Ba$_2$Sr$_3$F$_2$ in C2/m by ML-r²SCAN → longitudinal sound velocity v$_L$ 2.9 km s⁻¹
MnCu$_3$Ni$_2$Ge$_2$Se$_8$ in C2 by ML-r²SCAN → longitudinal sound velocity v$_L$ 4.2 km s⁻¹
La$_2$PoIr$_4$PtO$_{12}$ in P-4m2 by ML-r²SCAN → longitudinal sound velocity v$_L$ 5.1 km s⁻¹
ordered Sr$_{1.5}$Ca$_{0.5}$Ni in C2/m by ML-r2SCAN+rVV10 → longitudinal sound velocity v$_L$ 3.1 km s⁻¹
Ti$_4$PtGa$_3$ in P4/mmm by ML-r²SCAN → longitudinal sound velocity v$_L$ 5.4 km s⁻¹
Ba$_2$InMoO$_6$ in R-3m by ML-r2SCAN+U → longitudinal sound velocity v$_L$ 5.5 km s⁻¹
CaMoZn2Al in P4/mmm by ML-r²SCAN → longitudinal sound velocity v$_L$ 5.2 km s⁻¹
TiTaTc$_2$ in Fm-3m by ML-r²SCAN → longitudinal sound velocity v$_L$ 5.8 km s⁻¹
K$_2$Nb$_3$Cl$_9$ in C2/m by ML-r2SCAN+rVV10 → longitudinal sound velocity v$_L$ 3.2 km s⁻¹
TlPb2Cl5 in P21/c by ML-r2SCAN+rVV10 → longitudinal sound velocity v$_L$ 2.8 km s⁻¹
Y$_2$ZrCu$_3$As$_4$ in P-4m2 by ML-r²SCAN → longitudinal sound velocity v$_L$ 4.7 km s⁻¹
Ni3W2BiB4 in Amm2 by ML-r²SCAN → longitudinal sound velocity v$_L$ 4.6 km s⁻¹
Ga$_4$Cu$_3$Sn in R-3m by ML-r²SCAN → longitudinal sound velocity v$_L$ 3.8 km s⁻¹
CuBiTiS$_3$ in R-3m by ML-r²SCAN → longitudinal sound velocity v$_L$ 4.1 km s⁻¹
honeycomb-ordered Na$_3$Ni$_2$SbO$_6$ by ML-r2SCAN+U → longitudinal sound velocity v$_L$ 6.5 km s⁻¹
Zn$_2$MoO$_5$ in Ama2 by ML-r²SCAN → longitudinal sound velocity v$_L$ 5.2 km s⁻¹
Pt$_6$AgSb in Fm-3m by ML-r²SCAN → longitudinal sound velocity v$_L$ 4.0 km s⁻¹
Sr$_2$HfAs$_3$ in Cmcm by ML-r2SCAN+rVV10 → longitudinal sound velocity v$_L$ 4.0 km s⁻¹
Nd$_4$MgS$_2$ in Cmcm by ML-r2SCAN+rVV10 → longitudinal sound velocity v$_L$ 4.2 km s⁻¹
Mg$_6$InTe$_8$ in Fm-3m by ML-r²SCAN → longitudinal sound velocity v$_L$ 3.8 km s⁻¹
Ba$_2$TiPoO$_6$ in Fm-3m by ML-r²SCAN → longitudinal sound velocity v$_L$ 5.9 km s⁻¹
K$_2$PtAg$_3$ in R-3m by ML-r²SCAN → longitudinal sound velocity v$_L$ 3.3 km s⁻¹
RhSnTe$_4$ in C2/m by ML-r2SCAN+rVV10 → longitudinal sound velocity v$_L$ 3.1 km s⁻¹
Y$_3$Cu$_2$Si$_4$ in C2/m by ML-r²SCAN → longitudinal sound velocity v$_L$ 6.4 km s⁻¹